# Predictions of a model fitted to DFT (not first-principles results)

When Al3As5F12 (No. 9) is calculated with ML-r²SCAN+rVV10, the bulk modulus K is 34.2 GPa.
When SmTe3 (Cmcm) is calculated with ML-r²SCAN, the bulk modulus K is 40.9 GPa.